Compound; Space group; Functional; Result
SrNbH7; P21/m; ML-DFT-r2SCAN; Debye temperature ΘD based on the mean phonon frequency ⟨ω⟩ 1660 K
CuMnSn2Se5; Cmc21; ML-r2SCAN+rVV10; spin polarization P of the electric current 32 %
SrLa5In4; P4/mmm; ML-DFT-r2SCAN; optical absorption per unit volume of a small spherical particle in water between 400 and 700 nm 21 μm²/μm³
YCr4Sb; Cmmm; ML-DFT-r2SCAN; ε1 at 633 nm 6
La2FeAuC; P4/mmm; ML-DFT-r2SCAN; resistivity × MFP along the best axis 21 ×10⁻¹⁶ Ω m²
YAgS2; R-3m; ML-r2SCAN+rVV10; electron effective mass in the ab plane 0.7 m_0
CdMnAsO6; Pm; ML-r2SCAN+U; vibrational free energy F_vib at T = 1000 K -195 meV/atom
Ti4CoIr; P4/mmm; ML-DFT-r2SCAN; interband contribution to ε2 at 0.5 eV 49
ScGaHgO4; Fd-3m; ML-r2SCAN+U; dE_g/dP 21 meV/GPa
Ti5MnRh6; P2/m; ML-DFT-r2SCAN; mean atomic volume 15 Å³ per atom
Zn2Rh2Sn; I4/mmm; ML-DFT-r2SCAN; interband contribution to ε2 at 0.5 eV 35
Mg4SbS3; I4/mmm; ML-r2SCAN+rVV10; negative ratio of transverse to axial strain 0.26